Task: estimate the ML-DFT-HSE06 result for Cs2VIr3O12 (R-3m).
Answer: estimated E_gap 0.0 eV

Task: estimate the ML-GW (G₀W₀@r2SCAN) result for NaHoF4 (C2) (remark: 4f levels left out).
Answer: estimated E_gap 11.2 eV